Machine-learning estimates, not calculations

estimated r²SCAN+rVV10 gives SrPd₅(10-10) covered by In(001) a work of separation of 3.41 J m⁻².
estimated r²SCAN+rVV10 predicts that CoAl(110) covered by ZrPtGe(001) has a work of separation of 3.47 J m⁻².